Properties predicted by machine learning for real and hypothetical materials (not first-principles results)

We ran ML-HSE06 on Ti12Ag13I2OP (Cc) and found that its estimated band gap is 0.00 eV.
We ran ML-HSE06 on Li6NpO6 (R-3m) and found that its clamped-ion dielectric permittivity ε(∞) is 3.11.